Machine-learning estimates, not calculations

crystal  method  remark  W_sep [J m⁻²]
tetragonal HfH₂(112)/hexagonal Ru(101̄0) stack  ML-predicted r2SCAN+rVV10  -  3.7
orthorhombic TiSi(001)/monoclinic NbAs₂(201̄) stack  ML-predicted r2SCAN+rVV10  -  2.1
CrB-type NiB(010)/cubic PbTiO₃(100) stack  ML-predicted r2SCAN+rVV10  this method failed a lab check: work of separation  1.1
cubic ZrRu(100)/chalcopyrite AgAlTe₂(110) stack  ML-predicted r2SCAN+rVV10  this method failed a lab check: work of separation  2.7
face-centered cubic Au(110)/tetragonal SrMoO₄(101) stack  ML-predicted r2SCAN+rVV10  this method failed a lab check: work of separation  0.6
body-centered cubic W(100)/orthorhombic CaBr₂(110) stack  ML-predicted r2SCAN+rVV10  this method failed a lab check: work of separation  0.8
Cmcm SrSn(010) on Fm-3m LaMg3(110)  ML-predicted r2SCAN+rVV10  -  0.9
hexagonal Zr(0001)/full-Heusler Co₂MnGe(100) stack  ML-predicted r2SCAN+rVV10  -  4.9